Estimates from a network trained on simulations for materials that may not exist:

Calculations on trigonal Al<sub>2</sub>AuLa<sub>3</sub> in P-3m1 with ML-DFT (r2SCAN) yield a density of 6.72 g/cm³.

With ML-DFT (r2SCAN), we obtain for rhombohedral Pt<sub>5</sub>Ni<sub>11</sub>Zn<sub>6</sub>Al<sub>12</sub>Pa<sub>2</sub> in R-3m a density of 9.3 g/cm³.

With ML-DFT (r2SCAN), we obtain for monoclinic AgSr<sub>2</sub>P in P2<sub>1</sub>/m a density of 4.56 g/cm³.

With ML-DFT (r2SCAN), we obtain for cubic holmium digermanate a density of 8.13 g/cm³.